Surrogate-model predictions

{"compound": "cubic Cs2PbCl6(100) on top of tetragonal K2PtCl4(001)", "method": "ML-estimated r2SCAN+rVV10", "work of separation [J/m²]": 0.48}